These notes report only estimates from a machine-learned model of what the named methods would give, not calculations or measurements. Some random noise has been added.

Note on the Ag(001)/C40-type TaSi2(11-21) interface after the addition of 2.6e14 atoms/cm² of N (remark: not checked against measurements): relaxed film-substrate work of separation with ML-predicted r2SCAN is 1.6 J/m2.
Evaluating the work of adhesion (energy per area to part the interface into relaxed surfaces, leaving the impurity where the energy is lower) for ZnO(10-10) (wurtzite structure) covered first with N impurities at 1.4e15 cm⁻² and then with Bi(0001) (remark: not checked against measurements) with ML-predicted r2SCAN gives about 0.1 J/m².
Note that the ML-predicted r2SCAN work of adhesion (energy per area to part the interface into relaxed surfaces, leaving the impurity where the energy is lower) for the V(110)/LaInO3(100) (orthorhombic perovskite structure) interface after the addition of B at 8.5 atoms per nm² (remark: not checked against measurements) is 2.3 J/m2.
At the ML-predicted r2SCAN+rVV10 level, the work of separation after relaxation for Cr(110) on bixbyite-type Y2O3(110) with an amount of Cl equivalent to 0.33 ML trapped beneath the film (remark: this method failed a lab check: a work of adhesion's change between two substrates) is 0.56 J/m2.
The relaxed separation work (lower of the values for leaving the impurity on the film or on the substrate) for the Bi(0001)-on-tungsten carbide-type TaN(10-10) interface carrying a sheet density of 6.9e14 H atoms per cm² (remark: not checked against measurements), according to ML-predicted r2SCAN, is 0.1 J/m².
Applied to the Ti(0001)/niobium monoxide-type NbO(110) boundary decorated with 5.3 atoms of Ti per square nanometre (remark: not checked against measurements), ML-predicted r2SCAN gives the relaxed separation energy per unit area as 4.6 J/m².
Note on the Ag(111)/Ti-ended 211 MAX-type Ti2AlC(0001) boundary decorated with 4.7 atoms of O per square nanometre (remark: this method has passed no lab check, and failed one on pairs that react): work of adhesion (energy per area to part the interface into relaxed surfaces, leaving the impurity where the energy is lower) with ML-predicted r2SCAN+rVV10 is 1.8 J/m2.
Applied to the Pt(001)/Hf-ended SrHfO3(010) (orthorhombic perovskite structure) interface after the addition of Zr at an areal density of 12.0 nm^-2 (remark: this method failed a lab check: a work of adhesion's change between two substrates), ML-predicted r2SCAN+rVV10 gives the relaxed work of separation (impurity left on the energetically preferred surface) as 2.40 J/m2.
Our ML-predicted r2SCAN+rVV10 estimate of the work of separation (relaxed separated slabs minus the joined interface, per unit area, with the impurity on its preferred side) for MgF2(100) (rutile structure) covered first with S at a dose of 1.3e15 cm^-2 and then with Cu(111) (remark: this method failed a lab check: a work of adhesion's change between two substrates) is 0.1 J/m².
